formula	space group	theory	mass per unit volume [g/cm³]
Zr3O2F4	#5	ML-r2SCAN+U	5.44
LaZn2Co17B10	P6/mmm	ML-DFT-r2SCAN	7.94
NaRbAgBi	#11	ML-r2SCAN+rVV10	5.43
C21H10BrFMnNO4	#2	ML-r2SCAN+rVV10	1.86